Calculated results with some random noise added

Q: What does approximate HSE06 hybrid DFT give for a Ga self-interstitial neighboring a Fe substitutional on Ga in wurtzite gallium nitride (remark: Fe_Ga–Ga_i(+3) has rearranged away from the named sites; Fe_Ga–Ga_i(+2) has rearranged away from the named sites)?
A: The (+3/+2) triple donor level above the valence band is -0.03 eV.

Q: What does approximate HSE06 hybrid DFT give for a Na interstitial neighboring a Ga substitutional on Si in quartz (silica) [P3_221]?
A: The (+1/0) donor level above the valence band is 1.13 eV.

Task: estimate the approximate HSE06 hybrid DFT result for a F interstitial neighboring a Sc substitutional on Hf in monoclinic hafnium oxide (remark: the host may rearrange around Sc_Hf–F_i(-1); Sc_Hf–F_i can rearrange into a lower defect).
Answer: (-1/-2) double acceptor level above the valence band 1.37 eV